BaTi0.5Ge0.5O3/Ba0.5Sr0.5TiO3 interface grown on SrTiO3(001); an ML model of a dielectric-dependent hybrid + SOC (remark: this method failed a lab check); VBO (BaTi0.5Ge0.5O3 − Ba0.5Sr0.5TiO3) -0.2 eV
Ba0.5Ca0.5TiO3/CaZrO3 on SrTiO3(001); an ML model of a dielectric-dependent hybrid + SOC (remark: this method failed a lab check); VBO (Ba0.5Ca0.5TiO3 − CaZrO3) 0.7 eV